Estimated by a model fitted to DFT

tetragonal CoPt(101) on tetragonal Hf₃Si₂(100) was studied in surrogate r2SCAN+rVV10, where its work of separation equals 3.98 J/m².
Within surrogate r2SCAN+rVV10, hexagonal Pt₂Ge(10-10) on monoclinic Ca₃V₂O₈(100) (remark: this method failed a lab check: work of separation) is found to have a work of separation of 0.96 J/m².
hexagonal Zr₅Al₃C(10-10) on tetragonal Mo₂B(001) was studied in surrogate r2SCAN+rVV10, where its work of separation equals 4.25 J/m².
Within surrogate r2SCAN+rVV10, hexagonal BeO(11-20) on orthorhombic LiC(101) is found to have a work of separation of 0.38 J/m².
Within surrogate r2SCAN+rVV10, wurtz-stannite Cu₂CdSiS₄(110) on orthorhombic Mg₂SiO₄(100) is found to have a work of separation of 0.84 J/m².
cubic PbS(110) on tetragonal CuAlSe₂(101) was studied in surrogate r2SCAN+rVV10, where its work of separation equals 0.7 J/m².
Within surrogate r2SCAN+rVV10, α-Pt₂Si(101) on orthorhombic ScSi(001) is found to have a work of separation of 2.87 J/m².
Within surrogate r2SCAN+rVV10, hexagonal Dy(0001) on hexagonal Nb₅N₆(0001) is found to have a work of separation of 3.22 J/m².